Machine-learning estimates, not calculations

| crystal | space group | system | functional | result |
|---|---|---|---|---|
| θ-Al2O3 | - | boron on the aluminum site paired with substitutional rhenium on the aluminum sublattice | surrogate HSE06 | association energy for B_Al(0) + Re_Al(0) → B_Al–Re_Al(0) 0.31 eV |
| wurtzite ZnO | - | complex of a Mg_Zn substitution and N on the O site | surrogate HSE06 | binding energy (positive if they attract) (Mg_Zn(0) + N_O(0) → Mg_Zn–N_O(0)) 0.01 eV |
| wurtzite GaN | P63mc | Mg_Ga-V_N pair | surrogate HSE06 | binding energy for E_F pinned at the conduction band's bottom 0.83 eV |
| HfZrO4 | Pc | Be on Zr's site next to Mg on Hf's site, an ordered alloy | surrogate HSE06 | E_B (neutral) 1.89 eV |
| bixbyite In2O3 | - | P_In substitutional defect in the first coordination shell of the F-on-O substitution | surrogate HSE06 | binding energy (positive if they attract) (F_O(+1) + P_In(0) → F_O–P_In(+1)) 0.63 eV |
| β-Ga2O3 | - | Nb at a site normally held by Ga in the first coordination shell of an interstitial Li atom | ML-HSE06 | binding energy (positive if they attract) (Nb_Ga(0) + Li_i(+1) → Nb_Ga–Li_i(+1)) 0.1 eV |
| zinc-blende GaP | - | Be on Ga's site next to interstitial C | surrogate HSE06 | binding energy associated with Be_Ga(-1) + C_i(+2) → Be_Ga–C_i(+1) 1.92 eV |
| rutile SnO2 | P42/mnm | S substituting for O next to the Ti_Sn substitutional defect | ML-predicted HSE06 | binding energy (positive if they attract) (S_O(0) + Ti_Sn(0) → S_O–Ti_Sn(0)) 0.15 eV |
| zinc-blende SiGe | F-43m | complex of a H atom at an interstitial site and an extra, interstitial Mn atom, an ordered alloy | ML-predicted HSE06 | binding energy (positive if they attract) (Fermi level at the valence band's top) 0.59 eV |
| cubic Y2O3 | Ia-3 | Hf substituting for Y in the first coordination shell of one Sr atom in place of a host Y atom | ML-predicted HSE06 | binding energy, neutral complex from neutral partners 5.02 eV |
| 2H-AlN | - | substitutional W on the Al site immediately neighbouring B at a site normally held by Al | estimated HSE06 | complex binding energy with E_F at mid-gap 0.31 eV |
| diamond (C) | - | complex of substitutional B on the C sublattice and an extra, interstitial Cl atom | ML-predicted HSE06 | pair binding energy at total charge 0 2.01 eV |